Estimates, from a fitted model

Columns: ML-estimated elastic constant C11 [GPa]; ML-estimated Debye temperature [kelvin]
Na2SrTa2HF13 61 266
Ta2Cl5 64 195
Ni3.0096Rh0.0304Al0.88Ta0.08 237 463
Fe0.1Pd0.9 237 288
Mn6Cd4Te3O19 216 392
FeCoPt (Fm-3m, cubic) 239 306
Ti0.8Ni1.2 213 335
Pt0.66Rh0.34 (Fm-3m, cubic) 380 310